{"formula": "C5H15BrO7P2", "sg": "P1", "xc": "ML-r2SCAN+rVV10 shifted to the HSE06 gap", "Δn(589 nm)": 0.048}
{"formula": "La2Sb5", "sg": "#11", "xc": "ML-DFT (r2SCAN)", "minimum unscreened plasma energy over polarizations [eV]": 0.80}